* rubidium thulium selenide RbTmSe2 in #166: ML-r2SCAN and r2SCAN+rVV10 ε(0) 10.9
* Ra4P6O19 in #2: ML-r²SCAN ε(0) 8.6
* protactinium tantalum indium fluoride Pa2TaIn3F18 in #206: ML-r²SCAN ε(0) 15.8
* KZnF3 in P63/mmc: ML-r²SCAN ε(0) 8.8
* K4Mn2Tl2FeF18 in P-1: ML-r2SCAN+U and HSE06 ε(0) 7.8
* Ba16Te7SO40 in P-1: ML-r2SCAN and HSE06 ε(0) 18.7
* Cs3PS4 in Pnma: ML-r2SCAN and r2SCAN+rVV10 ε(0) 6.9
* CrV(PO4)2F2 in #2: ML-r2SCAN+U and HSE06 ε(0) 16.3
* Tl4GeS4 in Cc: ML-r2SCAN and r2SCAN+rVV10 ε(0) 25.5
* Ti2Te3W3S8O8 in P212121: ML-r2SCAN and r2SCAN+rVV10 ε(0) 10.9
* strontium tin niobium oxide Sr3SnNb8O24 in #1: ML-r²SCAN ε(0) 56.8
* Cu2Hg3Ga2S2Br6 in P-1: ML-HSEsol ε(0) 7.7
* lutetium yttrium aluminum oxide LuYAl2O6 in #26: ML-r2SCANh ε(0) 15.6
* Ni16Sn15SiO48 in P21: ML-r2SCAN+U and HSE06 ε(0) 10.6
* K3Nb2Ga4OsO14 in Pm: ML-r²SCAN ε(0) 16.0
* Li3CuNi3AgAs4O16 in #31: ML-r2SCAN+U, with HSE06's ε∞ ε(0) 9.3